Output of a DFT surrogate for real and hypothetical materials:

ML-r2SCAN+rVV10 run on LaNb4S8 (P63/mmc), (11-23) surface finished: surface energy = 1.02 J/m2